Estimated by a model fitted to DFT

Compound, Space group, Case, Functional, Remark, Result
"hafnon, HfSiO4", -, Fe_i in charge state +2, ML-estimated r2SCAN, -, hopping barrier for long-range diffusion 0.59 eV
baddeleyite-type HfO2, -, Be_Hf-V_O pair, estimated HSE06, -, energy released by the reaction Be_Hf(-2) + v_O(0) → Be_Hf–v_O(-2) 0.25 eV
β-Ga2O3, -, nearest-neighbor pair of Ga in place of one O atom and an As atom occupying an O site, surrogate HSE06, -, complex binding energy with E_F at the host's own trapped hole's level -3.78 eV
rhombohedral YOF, -, "Bi in interstitial configuration, q = +1", ML-predicted HSE06, -, diffusion barrier 1.45 eV
wurtzite AlN, -, nearest-neighbour configuration of substitutional La on the Al site and N at an interstitial site, estimated HSE06, -, binding energy when E_F lies at the conduction band's bottom 0.8 eV
rhombohedral LiTaO3, -, 0 state of interstitially diffusing Pd, ML-r2SCAN, -, rate-limiting migration barrier 0.76 eV
4H-SiC, P63mc, "Zn on C's site next to interstitial vanadium (V, which isn't a vacancy)", estimated DFT-HSE06, shallow levels aren't counted, transition level below conduction band (+2/+1) 2.51 eV
monoclinic ZrO2, P21/c, nearest-neighbour configuration of Cu at a site normally held by Zr and the Zr monovacancy, ML-estimated HSE06, -, fixed-charge binding energy for Cu_Zr(-1) + v_Zr(0) → Cu_Zr–v_Zr(-1) 1.17 eV
HfZrO4, Pc, "Lu_Zr-V_Hf pair, an ordered alloy", ML-HSE06, shallow levels aren't counted, ε(0/-1) − E_V 1.05 eV
InGaZnO4, P2/m, "fluorine interstitial beside a Ba_Ga substitution, an ordered alloy", estimated HSE06, -, stabilization energy of the pair in Ba_Ga(0) + F_i(-1) → Ba_Ga–F_i(-1) 1.06 eV
alpha-quartz SiO2, P3221, P_Si-Re_Si pair, ML-estimated HSE06, -, fixed-charge binding energy (q = +2) -0.67 eV
germanium, -, B on Ge's site next to interstitial Ni, ML-predicted HSE06, -, pair binding energy for a Fermi level at mid-gap 0.18 eV
"In0.5Ga0.5As, with In and Ga in alternate (001) planes (the real alloy is mostly random)", -, Cr_int with charge +2, estimated r2SCAN, -, migration barrier 0.6 eV
h-BN, P63/mmc, O interstitial in the first coordination shell of the Zn-on-B substitution, ML-predicted HSE06, -, binding energy at E_F = the conduction band's bottom -0.81 eV
rock-salt MgO, -, Al on Mg's site next to interstitial C, ML-estimated HSE06, shallow levels aren't counted, (+2/+1) level measured from the valence band maximum 2.86 eV
bixbyite In2O3, Ia-3, Br_O-F_O pair, ML-estimated HSE06, -, equilibrium binding energy at the host's own trapped hole's level -0.69 eV
2H-WS2, -, B on the W site paired with an O atom occupying a S site, ML-HSE06, shallow levels aren't counted, transition level above valence band (-2/-3) 1.2 eV
molybdenite (MoS2), P63/mmc, Ga substituting for Mo adjacent to Li substituting for Mo, ML-estimated HSE06, -, binding energy (positive if they attract) (Ga_Mo(0) + Li_Mo(0) → Ga_Mo–Li_Mo(0)) 1.12 eV
zinc-blende ZnS, -, nearest-neighbour configuration of In occupying one Zn site and F substituting for S, ML-estimated HSE06, -, binding energy of the complex formed via F_S(+1) + In_Zn(+1) → F_S–In_Zn(+2) -0.34 eV
rutile TiO2, -, "Si on the Ti site paired with an extra, interstitial Cu atom", ML-estimated HSE06, -, binding energy (positive if they attract) (Si_Ti(0) + Cu_i(+1) → Si_Ti–Cu_i(+1)) 0.31 eV
WSe2, P63/mmc, "interstitial calcium diffusion, bulk 2H, charge +2", estimated r2SCAN, -, migration enthalpy 1.47 eV
α-Al2O3, R-3c, Nb at an Al site beside substitutional Fe on the Al sublattice, ML-predicted HSE06, shallow levels aren't counted, transition level for -1/-2 relative to the VBM 7.15 eV
hexagonal GaN, -, nearest-neighbour configuration of Al on the Ga sublattice and Br on the N sublattice, surrogate HSE06, -, pair binding energy at total charge +2 0 eV
rhombohedral LaAlO3, -, interstitial N beside a Fe_La substitution, ML-predicted HSE06, -, binding energy (positive if they attract) (Fe_La(0) + N_i(+1) → Fe_La–N_i(+1)) 1.29 eV
diamond cubic Si, -, complex of substitutional Al on the Si sublattice and a vacant Si site, surrogate HSE06, -, "complex binding energy, Al_Si(-1) + v_Si(+1) → Al_Si–v_Si(0) 1.61 eV"
rutile GeO2, -, nearest-neighbour pair of Ga on the Ge sublattice and the F_i defect, ML-predicted HSE06, -, fixed-charge binding energy for Ga_Ge(-1) + F_i(+1) → Ga_Ge–F_i(0) 0.75 eV
Si2N2O, Cmc21, C_N-Ta_Si complex, surrogate HSE06, shallow levels aren't counted, -1/-2 ionization level above the VBM 5.68 eV
zinc-blende GaP, F-43m, Se at a site normally held by P with substitutional Se on the P site as its nearest neighbour, estimated HSE06, -, reaction energy gain for Se_P(+1) + Se_P(+1) → Se_P–Se_P(+2) -0.36 eV
cuprite Cu2O, -, aluminum substituting for copper next to fluorine in place of one oxygen atom, ML-predicted HSE06, -, binding energy of the complex formed via Al_Cu(+1) + F_O(0) → Al_Cu–F_O(+1) 1.31 eV
BeO, P63mc, "Ge_int with charge +2, wurtzite", surrogate r2SCAN, -, migration barrier 1.34 eV
zinc-blende AlAs, -, "diffusion of interstitial vanadium, 2+ charge state", ML-estimated DFT-HSE06, -, migration barrier 1.71 eV
Y3Al5O12, Ia-3d, "Sn_int in the +2 charge state, garnet", ML-estimated HSE06, -, kinetic barrier to long-range diffusion 1.12 eV